Predictions of a model fitted to DFT (not simulated directly)

With ML-DFT (r2SCAN), we obtain for amorphous Cu73Ni18Y9 (remark: a learned potential made the glass; the modulus is about 15% above a fully relaxed glass's) a Young's modulus E of 86 GPa. Calculations on a-In<sub>0.74</sub>Zn<sub>0.15</sub>Ge<sub>0.11</sub>O<sub>1.48</sub> with ML-r²SCAN+rVV10 (remark: a learned potential made the glass) yield a Young's modulus E of 103 GPa.